melt-quenched amorphous Si₀.₉₄Mg₀.₀₆Ox by an ML model of a learned potential -> density 2.20 g/cm³
melt-quenched amorphous Se₀.₂₉As₀.₂₆Te₀.₁₉Ge₀.₁₇Si₀.₀₉ by an ML model of a learned potential -> density 4.41 g/cm³
amorphous Si70Sc30 oxide by an ML model of a learned potential -> density 2.56 g/cm³
melt-quenched amorphous silicon titanium oxynitride (Si₀.₆₇Ti₀.₃₃O₁.₂₁₇N₀.₅₂₂) by an ML model of a learned potential -> density 2.99 g/cm³
melt-quenched amorphous scandium silicon lanthanum oxynitride (Sc₀.₅Si₀.₂₆La₀.₂₄O₁.₂₆₈N₀.₂₄₁) by an ML model of a learned potential -> density 4.34 g/cm³
melt-quenched amorphous Ti₀.₄₉Si₀.₂₉Al₀.₂₂Ox by an ML model of a learned potential -> density 3.22 g/cm³
melt-quenched amorphous silicon lanthanum oxynitride (Si₀.₇₂La₀.₂₈O₁.₆₇₁N₀.₁₂₆) by an ML model of a learned potential -> density 3.54 g/cm³
amorphous Ga13S87 by an ML model of a learned potential -> density 2.29 g/cm³
melt-quenched amorphous titanium silicon oxynitride (Ti₀.₆Si₀.₄O₁.₁₂₈N₀.₅₈₁) by an ML model of a learned potential -> density 3.66 g/cm³
melt-quenched amorphous Si₀.₅₈La₀.₃₅Ti₀.₀₇Ox by an ML model of a learned potential -> density 3.88 g/cm³
melt-quenched amorphous As₀.₄₅Se₀.₂₆Si₀.₁₉Te₀.₁ by an ML model of a learned potential -> density 3.97 g/cm³
melt-quenched amorphous Si₀.₅₅Ti₀.₃₇Y₀.₀₄Al₀.₀₄Ox by an ML model of a learned potential -> density 2.85 g/cm³
melt-quenched amorphous La₀.₄₄Ta₀.₃₇Si₀.₁₉Ox by an ML model of a learned potential -> density 6.09 g/cm³
melt-quenched amorphous Si₀.₃₃Ge₀.₃Se₀.₂Te₀.₁₇ by an ML model of a learned potential -> density 4.23 g/cm³
amorphous Ta53Ge47 oxide by an ML model of a learned potential -> density 5.11 g/cm³
melt-quenched amorphous S₀.₄₉Si₀.₃₃As₀.₁₄Sb₀.₀₄ by an ML model of a learned potential -> density 2.22 g/cm³
amorphous As7Ga93 by an ML model of a learned potential -> density 4.73 g/cm³
melt-quenched amorphous Ga₀.₅₅Te₀.₃₉Ge₀.₀₆ by an ML model of a learned potential -> density 5.06 g/cm³
melt-quenched amorphous Si₀.₄₆Mg₀.₃₅Ta₀.₁₉Ox by an ML model of a learned potential -> density 3.76 g/cm³
amorphous Ge84La16 oxynitride with 32% N by an ML model of a learned potential -> density 4.45 g/cm³
melt-quenched amorphous Sc₀.₅₈Si₀.₂₃Ta₀.₁₃Al₀.₀₆Ox by an ML model of a learned potential -> density 4.10 g/cm³
melt-quenched amorphous silicon lanthanum aluminum oxynitride (Si₀.₉La₀.₀₇Al₀.₀₃O₁.₄₁₈N₀.₃₅₅) by an ML model of a learned potential -> density 2.75 g/cm³
melt-quenched amorphous silicon magnesium scandium oxynitride (Si₀.₆₇Mg₀.₂₁Sc₀.₁₂O₁.₃₉N₀.₂₂₆) by an ML model of a learned potential -> density 2.66 g/cm³
melt-quenched amorphous Si₀.₅₇Sc₀.₂₇Ta₀.₁Al₀.₀₆Ox by an ML model of a learned potential -> density 3.15 g/cm³
melt-quenched amorphous S₀.₆₃Ga₀.₂₈Ge₀.₀₉ by an ML model of a learned potential -> density 3.07 g/cm³
melt-quenched amorphous Se₀.₅₆Ge₀.₂₃Si₀.₁₃Sb₀.₀₈ by an ML model of a learned potential -> density 4.18 g/cm³
amorphous S18Si6Te60Ga16 by an ML model of a learned potential -> density 4.84 g/cm³
melt-quenched amorphous Ge₀.₄₉S₀.₂₈Ga₀.₁₉Si₀.₀₄ by an ML model of a learned potential -> density 4.18 g/cm³
melt-quenched amorphous Al₀.₆₄Si₀.₂₂Mg₀.₁₄Ox by an ML model of a learned potential -> density 2.74 g/cm³
melt-quenched amorphous silicon aluminum oxynitride (Si₀.₉₂Al₀.₀₈O₁.₂₃₈N₀.₄₈₁) by an ML model of a learned potential -> density 2.53 g/cm³
melt-quenched amorphous silicon scandium oxynitride (Si₀.₇₇Sc₀.₂₃O₀.₉₄₂N₀.₆₂₈) by an ML model of a learned potential -> density 2.89 g/cm³
amorphous Si47Ta39La14 oxynitride with 27% N by an ML model of a learned potential -> density 5.36 g/cm³